Estimated by a model fitted to DFT

Calculations on LaZn5(0001) covered by PaAs2(001) with estimated r2SCAN+rVV10 yield a work of interfacial separation of 1.5 J/m².
Calculations on KHgF3(110) covered by AgCl(110) with estimated r2SCAN+rVV10 yield a work of interfacial separation of 0.6 J/m².
Calculations on Ta2GaC(0001) covered by NbC(100) with estimated r2SCAN+rVV10 yield a work of interfacial separation of 4.2 J/m².
With estimated r2SCAN+rVV10, we obtain for Cu2CdGeTe4(001) covered by Ni3P(100) (remark: this method failed a lab check: work of separation) a work of interfacial separation of 1.7 J/m².